Machine-learning estimates, not calculations

crystal & space group & case & method & result \\
\hline
TiO2 & I41/amd & Br migration by the vacancy mechanism, anatase, on O's site, paired with a vacancy of O, charge +3 & ML-r2SCAN & migration barrier 1.98 eV \\
SiC & - & As substituting C and migrating via a C vacancy [-1], 3C & surrogate r2SCAN & migration barrier 4.52 eV \\
MgO & Fm-3m & vacancy-mediated Cl_O (V_O partner) [-1], rock-salt & ML-estimated r2SCAN & rate-limiting migration barrier 5.07 eV \\
hafnon, HfSiO4 & - & vacancy-assisted As on O sites (with V_O) in charge state +1 & ML-estimated r2SCAN & long-range migration barrier 2.8 eV \\
WC-type TaN & - & W_N + V_N complex & ML-r2SCAN & migration barrier 4.85 eV \\
GaP & F-43m & -2 state of Si on Ga moving with a neighbouring V_Ga, zinc-blende & ML-estimated r2SCAN & hopping barrier for long-range diffusion 2.55 eV \\
ZnTe & - & vacancy-mediated Se_Te (V_Te partner) in the +2 charge state, zinc-blende & ML-predicted r2SCAN & migration barrier 1.48 eV \\
HfO2 & P21/c & vanadium migration by the interstitial mechanism, monoclinic, charge +2 & ML-predicted hybrid DFT (HSE06) & migration barrier 2.91 eV \\